Machine-learning estimates, not calculations

surrogate HSE06 gives a single W atom replacing In as a nearest neighbour of a single Mg atom replacing In in In0.5Ga0.5As, with In and Ga in alternate (001) planes (the real alloy is mostly random) (remark: shallow levels aren't counted) a distance of the +2/+1 level below the conduction band of 0.35 eV.
ML-predicted HSE06 gives an empty Si lattice site immediately neighbouring the Ge_Si substitutional defect in c-Si (remark: shallow levels aren't counted) a depth of the -1/-2 level below the CBM of 0.1 eV.
estimated HSE06 predicts that the 1NN complex of C substituting for Ge with Te substituting for Ge in diamond-cubic Ge (Fd-3m) (remark: shallow levels aren't counted) has a depth of the +2/+1 level below the CBM of 0.38 eV.
ML-estimated HSE06 predicts that N on B's site next to Nb on B's site in h-BN (P63/mmc) (remark: shallow levels aren't counted) has a charge transition level (-1/-2) below the conduction band minimum of 0.56 eV.
ML-predicted HSE06 gives F on P's site next to interstitial K in zinc-blende GaP (remark: shallow levels aren't counted) a +2/+1 level below the conduction band minimum of 1.64 eV.
ML-estimated HSE06 predicts that the Zr_Si-V_Zr complex in zircon-type ZrSiO4 (remark: shallow levels aren't counted) has a E_C − ε(+1/0) of 5.4 eV.
surrogate HSE06 predicts that substitutional Lu on the Sn site directly beside substitutional Sr on the Sn site in rutile SnO2 (remark: shallow levels aren't counted) has an energy of the 0/-1 transition below the conduction band bottom of 1.69 eV.
estimated HSE06 predicts that Sr occupying one Al site in the first coordination shell of the Al vacancy in corundum (Al2O3) (remark: shallow levels aren't counted) has a E_C − ε(0/-1) of 6.66 eV.
ML-predicted HSE predicts that iron on the cadmium site neighboring an interstitial vanadium atom in zinc blende cadmium(II) telluride (F-43m) (remark: shallow levels aren't counted) has a transition level below conduction band (+2/+1) of 1.1 eV.
estimated HSE06 gives the S-on-C substitution and one F atom in place of a host C atom on neighbouring sites in 4H-SiC (remark: shallow levels aren't counted) a CBM-referenced depth of ε(+3/+2) of 1.29 eV.
ML-estimated HSE06 predicts that a Co interstitial beside C at an O site in β-Ga2O3 (C2/m) (remark: shallow levels aren't counted) has a transition level below conduction band (+5/+2) of 2.53 eV.
ML-predicted HSE06 predicts that the nearest-neighbour pair of Ge occupying one Y site and an interstitial N atom in cubic Y2O3 (remark: shallow levels aren't counted) has a 0/-1 thermodynamic level below the CBM of 1.95 eV.
surrogate HSE06 predicts that the Ga_Mo-Mo_i pair in molybdenite (MoS2) (P63/mmc) (remark: shallow levels aren't counted) has a depth of the 0/-1 level below the CBM of 0.86 eV.
ML-predicted HSE06 predicts that a complex of Cd replacing a Ga atom and a Ta atom occupying a Ga site in wurtzite GaN (remark: shallow levels aren't counted) has a E_C − ε(+1/0) of 0.26 eV.
ML-HSE06 gives a F atom occupying an O site beside B in place of one Hf atom in HfZrO4 (Pc) (an ordered alloy) (remark: shallow levels aren't counted) a distance of the +2/+1 level below the conduction band of 4.89 eV.
ML-estimated HSE06 predicts that interstitial N beside Ge replacing a Si atom in α-quartz SiO2 (remark: shallow levels aren't counted) has a transition level below conduction band (+2/+1) of 7.04 eV.
ML-HSE06 predicts that a Mn atom occupying an Al site paired with Zr at an Al site in wurtzite AlN (remark: shallow levels aren't counted) has a CBM-referenced depth of ε(+1/0) of 3.85 eV.
surrogate HSE06 gives the B_Ge-Nb_Ge pair in SiGe, ordered as zinc blende (the real alloy is random) (remark: shallow levels aren't counted) an energy of the 0/-1 transition below the conduction band bottom of 0.13 eV.
ML-predicted HSE06 gives the nearest-neighbour configuration of one Hf atom in place of a host Mg atom and S occupying one O site in rock-salt MgO (remark: shallow levels aren't counted) a transition level below conduction band (+2/+1) of 1.42 eV.
ML-HSE06 predicts that the nearest-neighbour configuration of the C_O substitutional defect and one Ag atom in place of a host Be atom in wurtzite BeO (remark: shallow levels aren't counted) has an energy of the -1/-2 transition below the conduction band bottom of 4.19 eV.
ML-estimated HSE06 predicts that substitutional N on the S site as a nearest neighbour of Si on the Zn sublattice in sphalerite (ZnS) (remark: shallow levels aren't counted) has a +1/-1 thermodynamic level below the CBM of 0.46 eV.
ML-HSE06 gives the Ti_Cu-Na_i pair in cuprite Cu2O (remark: shallow levels aren't counted) a transition level below conduction band (+1/0) of 0.62 eV.
ML-estimated HSE06 predicts that substitutional In on the Hf site as a nearest neighbour of C on the Hf sublattice in m-HfO2 (remark: shallow levels aren't counted) has a depth of the -1/-3 level below the CBM of 1.3 eV.
estimated HSE06 predicts that interstitial Fe next to interstitial O in wurtzite ZnO (remark: shallow levels aren't counted) has a transition level below conduction band (+2/+1) of 1.07 eV.